Predictions of a model fitted to DFT for possibly hypothetical materials (not calculations)

ML-r2SCAN+rVV10 with HSE06 band edges predicts that monolayer WSSe (Se side down) on Pd(100) (remark: this method failed a lab check) has an electron injection barrier of 1.25 eV. ML-r2SCAN+rVV10 with HSE06 band edges gives the Tl(10-10)/ML MoSSe (S side down) junction (remark: this method failed a lab check) an electron injection barrier of 0.18 eV. ML-r2SCAN+rVV10 with HSE06 band edges predicts that monolayer phosphorene on Tl(0001) (remark: this method failed a lab check) has an electron injection barrier of 0.29 eV. ML-r2SCAN+rVV10 with HSE06 band edges gives monolayer ZrSe2 on RhTe2 (remark: this method failed a lab check) an electron injection barrier of 0.27 eV. ML-r2SCAN+rVV10 with HSE06 band edges predicts that the Pt(100)/ML SnSe junction (remark: this method failed a lab check) has an electron injection barrier of 0.67 eV. ML-r2SCAN+rVV10 with HSE06 band edges gives monolayer PdS2 on CuZn(110) (remark: this method failed a lab check) an electron injection barrier of 0.60 eV. ML-r2SCAN+rVV10 with HSE06 band edges gives the Sb(0001)/ML GaSe junction (remark: this method failed a lab check) an electron injection barrier of 0.80 eV. ML-r2SCAN+rVV10 with HSE06 band edges predicts that the 1T-TaSe2/ML PdSe2 junction (remark: this method failed a lab check) has an electron injection barrier of 1.29 eV.